Machine-learning estimates, not calculations

When Pm-3m HoMg(110) on Fm-3m Na2Se(110) is calculated with surrogate r2SCAN+rVV10 (remark: this method failed a lab check: work of separation), the work per unit area to separate the interface into two free surfaces is 0.85 J/m^2.
We ran surrogate r2SCAN+rVV10 on α-Ti3AlC2(0001) on polar orthorhombic ZrO2(100) (remark: this method failed a lab check: work of separation) and found that its work per unit area to separate the interface into two free surfaces is 3.32 J/m^2.
When monoclinic Ta2Te3(20-1) on orthorhombic Pd3Te2(110) is calculated with surrogate r2SCAN+rVV10, the work per unit area to separate the interface into two free surfaces is 0.56 J/m^2.
When trigonal Ti3O(0001) on monoclinic NbAs2(10-1) is calculated with surrogate r2SCAN+rVV10, the work per unit area to separate the interface into two free surfaces is 3.33 J/m^2.
When bct Pa(110) on cubic ZrMo2(111) is calculated with surrogate r2SCAN+rVV10, the work per unit area to separate the interface into two free surfaces is 5.09 J/m^2.
When hexagonal TaSi2(0001) on tetragonal MoSi2(101) is calculated with surrogate r2SCAN+rVV10, the work per unit area to separate the interface into two free surfaces is 3.33 J/m^2.
We ran surrogate r2SCAN+rVV10 on α-Al(110) on ReO3-type ScF3(100) (remark: this method failed a lab check: work of separation) and found that its work per unit area to separate the interface into two free surfaces is 0.65 J/m^2.
We ran surrogate r2SCAN+rVV10 on cubic LaPb3(111) on tetragonal Pt2Si(101) and found that its work per unit area to separate the interface into two free surfaces is 2.16 J/m^2.